Machine-learning estimates for real and hypothetical materials:

Task: estimate the ML-r²SCAN result for RaGeAs2O8 (space group C2/c).
Answer: mean longitudinal polar phonon 44.7 meV

Task: estimate the ML-r²SCAN result for K2 O4 Sr3 (space group R$\bar{3}$m, No. 166).
Answer: mean longitudinal polar phonon 50.3 meV

Q: What does ML-r²SCAN give for F6 Sn1 Zn1 (space group P2$_1$, No. 4)?
A: The mean longitudinal polar phonon is 45.8 meV.

Q: What does ML-r²SCAN give for Ag1 F8 La2 (space group C2/m, No. 12)?
A: The mean longitudinal polar phonon is 42.2 meV.

Task: estimate the ML-r²SCAN result for Be1 Mg2 S3 (space group Imm2, No. 44).
Answer: mean longitudinal polar phonon 59.3 meV

Task: estimate the ML-r²SCAN+rVV10 and r²SCAN result for Cu1 Se3 Tl2 Y1 (space group P6$_3$/mmc, No. 194).
Answer: mean longitudinal polar phonon 17.7 meV

Task: estimate the ML-r²SCAN result for La2 O6 Sr1 Ti1 (space group P2$_1$/c, No. 14).
Answer: mean longitudinal polar phonon 65.4 meV

Q: What does ML-r²SCAN+rVV10 and r²SCAN give for Sr2MgPAs (space group Cmc21)?
A: The mean longitudinal polar phonon is 30.0 meV.